compound  space group  theory  plasma frequency [eV]
BiSc₃S₂  P4/nmm  ML-r²SCAN+rVV10  3.7
W2ZnPt9  P4/mmm  ML-r2SCAN  3.0